- BiAg4ZnCa5Sr5(1 1 2) [I4/mcm]: ML-r2SCAN meta-GGA work function 2.57 eV
- GaAgBrH3 [P1], at 300 K: ML-r²SCAN+rVV10 isotopically pure lattice thermal conductivity 0.72 W/(m K)
- intermetallic Zr3Fe3CuSn2 [P-62m]: ML-r2SCAN meta-GGA plasma frequency 2.24 eV
- Hg3TiTe8 (mercury titanium telluride) [P-3m1]: ML-r²SCAN+rVV10 predicted band gap 0.00 eV
- Rh on 3C-SiC(110): ML-r²SCAN with HSE06 band edges (remark: this method failed a lab check) electron barrier 0.82 eV
- non-crystalline La2O3/TiO2-doped SiO2 (18.3 mol% La2O3 and 5.9 mol% TiO2): ML-r2SCAN meta-GGA (remark: a learned potential made the glass) predicted gap with tail states 3.87 eV
- SrNb2Cr2Ga2Ge2 [P4mm]: ML-r2SCAN meta-GGA bulk modulus 86 GPa
- Na2MnH9 [P63/mmc]: ML-r2SCAN meta-GGA bulk modulus 27.8 GPa
- intermetallic CuAuPt2 [P-6]: ML-r2SCAN meta-GGA shear modulus 50 GPa
- BeSiN2(010)/BaSi2O5(100) interface: ML-r²SCAN+rVV10 with HSE06 band edges valence offset (film less substrate) 1.22 eV
- non-crystalline Ta2O5-Bi2O3 (28 mol% Bi2O3, balance Ta2O5): ML-r²SCAN+rVV10 (remark: a learned potential made the glass) formation energy -2.68 eV/atom
- SiSe2 (silicon diselenide) [P21/c], Al-for-Si substitution: ML-DD-RSH-CAM (remark: further charges may be stable) transition level above valence band (0/-1) 0.93 eV